ML estimates for known or invented materials (not simulated directly)

ML-r2SCAN meta-GGA predicts that amorphous Al2O3 with a largely disordered Al3Ni metal gate, with 2 interfacial O atoms per nm² (remark: a learned potential made the glass) has an ideal work of separation with unrelaxed surfaces of 2.22 J m⁻².

ML-r2SCAN meta-GGA gives Mg2GeBN4 (space group P21/c) (remark: without LO-TO splitting) a top zone-centre optical mode of 1245 1/cm.